# Approximate values from a learned model for materials that may not exist (not simulated directly)

With ML-r²SCAN, we obtain for silicon dissolved at low concentration in Ag (space group #225) a solution energy E_sol (elemental solute reference) of 0.88 eV.
Calculations on Mg(0001) [P6₃/mmc]/NbSi₂(0001) [P6₂22] with ML-r2SCAN+rVV10 (remark: this method failed a lab check) yield an interfacial work of separation of 2.11 J/m².
With ML-r2SCAN with HSE06's shift, we obtain for a-Al₀.₇₅Y₀.₁₈B₀.₀₇OxNy (N/(N+O) = 0.5) (remark: a learned potential made the glass; this method failed a lab check) an estimated Tauc bandgap E_g of 4.24 eV.
With ML-HSE06, we obtain for the thallium barium selenide Tl₄BaSe₇ (space group #127) an optical dielectric constant of 9.3.
Calculations on B10H22Br4Cu2N2 (space group P21/c) with ML-HSE06 yield an estimated E_gap of 4.80 eV.
Calculations on amorphous As94Al6 oxide with ML-r²SCAN (remark: a learned potential made the glass) yield an estimated bandgap with tail states of 3.25 eV.
With ML-PBEsol+U, we obtain for Zn3GeO4 (space group Pmn21) (remark: without LO-TO splitting) a highest optical phonon frequency at Γ of 632 cm-1.
Calculations on Al replacing Sn (AlSn) in hafnium tin sulfide HfSnS₃ (space group #62) with ML-r2SCAN+rVV10 with HSE06 band edges (remark: further charges may be stable) yield a (0/−) defect level above the top of the valence band of 1.31 eV.
Calculations on the potassium lutetium chromium oxide KLuCr₂O₈ (space group #164) with ML-HSE06 yield an estimated E_gap of 3.96 eV.
With ML-r2SCAN+rVV10, we obtain for CaGeN₂(001) [I-42d]/BaTiO₃(100) [Amm2] (remark: this method failed a lab check) an interfacial work of separation of 2.43 J/m².
Calculations on amorphous Zn73Mg27 oxide with ML-r²SCAN (remark: a learned potential made the glass) yield a DC dielectric constant of 11.2.
Calculations on N replacing S (NS) in lithium strontium sulfide Li₂SrS₂ (space group #62) (in the growth that favours it most) with ML-r2SCAN+rVV10 with HSE06 band edges (remark: further charges may be stable) yield a defect formation energy with E_F halfway between the VBM and CBM of 1.74 eV.
With ML-r2SCAN+rVV10, we obtain for Sn(100) on a La-ended La₂SiO₅(010) (X1 oxyorthosilicate type) substrate (remark: this method failed a lab check) an interfacial work of separation of 0.60 J/m².
With ML-r²SCAN, we obtain for Sc₄Pt₂Ag₃ intermetallic (space group #164) an electrical resistivity at 300 K of 40.9 uOhm cm.
With ML-HSE06, we obtain for the (110) surface of CuMg2GaS4 (space group I-4) (from the bulk band edges) an E_vac − E_VBM of 6.30 eV.
Calculations on ScIrRu intermetallic (space group #74) with ML-r²SCAN yield a rigidity modulus of 76 GPa.
Calculations on the barium titanium niobium oxide Ba₄TiNb₃O₁₂ (space group #229) with ML-r2SCAN+U yield a heat of formation of -3.27 eV per atom.
Calculations on a-ZrO₂ with a crystalline Rh metal gate, interfacial oxygen 4.5 nm⁻² with ML-r²SCAN (remark: a learned potential made the glass) yield an ideal work of separation with unrelaxed surfaces of 1.85 J/m².
With ML-r2SCAN+rVV10, we obtain for bilayer PbAs2Se4 (remark: this method failed a lab check) a work of adhesion of 0.323 J/m².
With ML-r2SCAN+U, we obtain for GdSiO₃ (space group #62) a mean linear CTE at room temperature of 8.0 ppm/°C.
Calculations on AgBi₂Se₃F (space group #11) (at 300 K) with ML-r2SCAN+rVV10 yield a lattice contribution to thermal conductivity in the isotopically pure limit of 0.77 W/m-K.
Calculations on Ba₄Li₆Si₃Te₁₂Se₂ (space group #2) with ML-r2SCAN+rVV10 yield a heat of formation of -1.15 eV per atom.
With ML-r2SCAN+rVV10, we obtain for bilayer MgBi₂Se₄ (remark: this method failed a lab check) a work of adhesion of 0.285 J/m².
Calculations on C2/c SrGa4O7(001) on Fm-3m CsH(100) with ML-r2SCAN+rVV10 with HSE06 band edges yield a band offset VBM(SrGa₄O₇) − VBM(CsH) of -1.89 eV.